Estimates, from a fitted model

ML-estimated bandgap [eV]
Sn0.5Ge0.5Se 0.95
ZnAgP0.25Ta0.75S4 2.15
GdH2N0.92Br0.08O5 4.68
Be0.2Zn0.8O 3.88
AsPb2ClO7 4.28
K4Zr3Te14 0.90
Sr3Ag2Ge2Se8 1.93
Ba3As2(SeO4)4 4.61
Mg0.7Sr0.3SiN2 4.88
EuZnGeSe4 2.15
CdBeSn0.98Ge0.02S4 2.86
Al2Na2S6Sn 2.87
TlGdSe2 1.61
P0.94InSb0.06 1.21
RbPSe2O7 4.92
NiAsSe3 0.89
Zn2Mo3S8 1.25
TlIS0.12O2.88 3.32
NaGaMo2O8 4.00
hexagonal CrSe1.58Te0.42 [P63/mmc] 0.67
ZnSr3(SBr2)2 3.99
Al2BeS4 4.25
monoclinic LiTa(AsO4)2 [C2/m] 4.27
Cd2ScAgS4 2.12
CuAs0.6O0.4PbS3 1.41
Li2Te3 0.83
VYb0.29Lu0.71O4 3.62
Sb4S5Br2 1.87
CsSm0.95La0.05S2 3.51
CrSnS3 0.86
Mg2As1.7Sb0.3Se5 1.57
TcI2 2.38